# Values estimated by a neural network for possibly hypothetical materials (not calculations)

ML-r2SCAN run on PdIn on InAs(110) finished: interface energy = 0.76 J/m²
ML-r2SCAN run on TaB/CdS(0001) interface finished: interface energy = 1.24 J/m²
ML-r2SCAN run on Nb3Pb on β-Ga2O3(001) finished: interface energy = -0.25 J/m²
ML-r2SCAN run on NbN/ZnS(110) interface finished: interface energy = 0.42 J/m²
ML-r2SCAN run on RhGa/Si(110) interface, with Pt segregated at the interface finished: interface energy = 0.00 J/m²
ML-r2SCAN run on LaGe/4H-SiC(0001) interface finished: interface energy = 1.79 J/m²
ML-r2SCAN run on VSi2/AlN(0001) interface finished: interface energy = 2.71 J/m²
ML-r2SCAN run on AuGa2/AlGaN2(0001) interface finished: interface energy = 1.24 J/m²
ML-r2SCAN run on MgCu2/AlGaN2(10-10) interface finished: interface energy = 1.22 J/m²
ML-r2SCAN run on RhGe/GaSb(110) interface finished: interface energy = 0.61 J/m²
ML-r2SCAN run on TiRu/Si(111) interface, with Te segregated at the interface finished: interface energy = 0.99 J/m²
ML-r2SCAN run on TiCr2/AlGaSb2(110) interface finished: interface energy = 0.59 J/m²
ML-r2SCAN run on VAu2/AlN(000-1) interface finished: interface energy = 1.59 J/m²
ML-r2SCAN run on LaRh2/GaSb(001) interface finished: interface energy = -0.19 J/m²
ML-r2SCAN run on PtCoO2/AlAs(110) interface finished: interface energy = -3.37 J/m²
ML-r2SCAN run on ZrSi/Ge(111) interface finished: interface energy = 0.59 J/m²
ML-r2SCAN run on AuZn/diamond(001) interface finished: interface energy = 4.30 J/m²
ML-r2SCAN run on V3Ge/AlGaN2(10-10) interface finished: interface energy = 1.59 J/m²
ML-r2SCAN run on Os/InGaAs2(001) interface finished: interface energy = 1.84 J/m²
ML-r2SCAN run on ZrCu5/ZnS(110) interface finished: interface energy = 0.35 J/m²
ML-r2SCAN run on La3In/InP(001) interface finished: interface energy = -2.36 J/m²
ML-r2SCAN run on BaSi6 on Si(001), with segregated Pd finished: interface energy = -0.05 J/m²
ML-r2SCAN run on VZn3 on ZnSe(001) finished: interface energy = 0.92 J/m²
ML-r2SCAN run on ScCu2Ga/InAs(110) interface finished: interface energy = -0.07 J/m²
ML-r2SCAN run on VPt3/InAlAs2(001) interface finished: interface energy = 0.37 J/m²
ML-r2SCAN run on ScZn on Ge(111) finished: interface energy = -0.52 J/m²
ML-r2SCAN run on LaPd5 on 6H-SiC(000-1) finished: interface energy = 0.59 J/m²
ML-r2SCAN run on Y2In on SiGe(001) finished: interface energy = -0.88 J/m²
ML-r2SCAN run on Cr3Ga/InGaAs2(110) interface finished: interface energy = 1.60 J/m²
ML-r2SCAN run on RuO2/diamond(111) interface finished: interface energy = 2.40 J/m²
ML-r2SCAN run on HfPt3/3C-SiC(110) interface finished: interface energy = 1.90 J/m²
ML-r2SCAN run on Hf5Si3 on Si(001), with segregated Sr finished: interface energy = 0.85 J/m²